OK3Pd (Pm-3m, cubic) by ML-DFT-r2SCAN => elastic constant (C44) 12 GPa
NiPdLa2As2 (P-6m2, hexagonal) by ML-DFT-r2SCAN => elastic constant (C44) 41 GPa
Na2PtO6Se (P2_13, cubic) by ML-DFT-r2SCAN => elastic constant (C44) 28 GPa
Si13H16O (Cc, monoclinic) by ML-r2SCAN+rVV10 => elastic constant (C44) 8 GPa
Pt2Rh3Si (P4/mmm) by ML-DFT-r2SCAN => elastic constant (C44) 118 GPa
ordered W0.5Mo0.5Si (I4_1md, tetragonal) by ML-DFT-r2SCAN => elastic constant (C44) 180 GPa
InTa6YH2N3 (P4/mmm, tetragonal) by ML-DFT-r2SCAN => elastic constant (C44) 90 GPa
Ca16Al32Ag24RhAu7 (Immm) by ML-DFT-r2SCAN => elastic constant (C44) 37 GPa